Estimated by a model fitted to DFT

With ML-estimated r2SCAN+rVV10, we obtain for the P-42m AgIn5Se8(001)/R-3m LiCoO2(10-14) interface a work of separation W_sep of 0.54 J m⁻².
Calculations on the C2/m Ga4GeO8(001)/I-42m Cu2CdGeTe4(110) interface with ML-estimated r2SCAN+rVV10 yield a work of separation W_sep of 0.64 J m⁻².
With ML-estimated r2SCAN+rVV10, we obtain for Cd(0001) on Si-ended CoSi(111) (FeSi structure) (remark: this method has passed no lab check, and failed one on pairs that react) a work of separation W_sep of 1.85 J m⁻².
Calculations on the Pmmn RuB2(110)/Pm-3m CsPbCl3(110) interface with ML-estimated r2SCAN+rVV10 (remark: this method failed a lab check: work of separation) yield a work of separation W_sep of 0.68 J m⁻².